Estimates for ideal, clean interfaces

When tetragonal Mo5Si3 (110)/hexagonal LiPd (0001) is calculated with surrogate r²SCAN+rVV10, the work of separation is 3.67 J/m².
When β′-NbRu (111)/orthorhombic Ni3B (001) is calculated with surrogate r²SCAN+rVV10, the work of separation is 5.07 J/m².